## Ag2Ba6Co (space group Fmmm)
ML-r2SCAN+rVV10 results
wavelength (dip in reflectance): 466 nm

## Cu2MgPt (space group P-6)
ML-r²SCAN results
wavelength (dip in reflectance): 484 nm

## ordered ScHf0.5Ti1.5 (space group P-3m1)
ML-r²SCAN results
wavelength (dip in reflectance): 499 nm

## Ba3In3Ir (space group C2/m)
ML-r²SCAN results
wavelength (dip in reflectance): 486 nm

## Ca2MgNi2 (space group C2/c)
ML-r²SCAN results
wavelength (dip in reflectance): 502 nm

## Ca9Y9Pd4Au8 (space group Amm2)
ML-r²SCAN results
wavelength (dip in reflectance): 458 nm

## As2PtSi2 (space group C2/m)
ML-r²SCAN results
wavelength (dip in reflectance): 564 nm

## CaAg4Ga2 (space group I4/mmm)
ML-r²SCAN results
wavelength (dip in reflectance): 560 nm

## BBaSe4Zn2 (space group I-42m)
ML-r²SCAN results
wavelength (dip in reflectance): 625 nm

## Pd2SrY2 (space group P-3)
ML-r²SCAN results
wavelength (dip in reflectance): 414 nm

## BiNi2S (space group R-3m)
ML-r²SCAN results
wavelength (dip in reflectance): 519 nm

## Sc8Ru2Pt (space group Imm2)
ML-r²SCAN results
wavelength (dip in reflectance): 479 nm

## AlNi3Si5 (space group C2/c)
ML-r²SCAN results
wavelength (dip in reflectance): 658 nm

## HfInIrPd (space group F-43m)
ML-r²SCAN results
wavelength (dip in reflectance): 571 nm

## Ni2Y3Zr2 (space group C2/m)
ML-r²SCAN results
wavelength (dip in reflectance): 468 nm

## NaTl (space group Cmcm)
ML-r²SCAN results
wavelength (dip in reflectance): 451 nm